Every entry in this file is a machine-learned estimate of what the listed functional would return, not a calculated or measured result. Some random noise has been added.

Modelling the Co–B complex (Co<sub>Sc</sub>–B<sub>Sc</sub>) in cubic scandium(III) oxide (Ia-3) with estimated HSE06, one finds that the pairing energy (neutral pair from neutral constituents, positive = bound) is 0.2 eV.
When the complex formed by W substituting for Hf and the O vacancy in hafnium zirconate (HfZrO4) (Pc, #7, long-range-ordered alloy) is treated with estimated HSE06, the pair binding energy (neutral pair from neutral constituents, positive means attraction) is 1.8 eV.
Turning to Pd on Si's site next to interstitial F in α-quartz SiO2 (P3221), the estimated HSE06 binding energy (positive if they attract) (between neutral defects) amounts to 2.9 eV.
Checked the estimated HSE06 E_b (energy cost of separating the pair) for neutral pair from neutral constituents for oxygen at the nitrogen position paired with a boron interstitial in aluminum nitride (AlN) and got about 0.6 eV.
